Surrogate-model predictions

[ML-estimated r²SCAN+rVV10] YSi(010) grown on Y5Ge3(10-10): ideal work of separation (W_sep) = 1.85 J m⁻²
[ML-estimated r²SCAN+rVV10] TiTc(100) grown on CoAl(110): ideal work of separation (W_sep) = 4.21 J m⁻²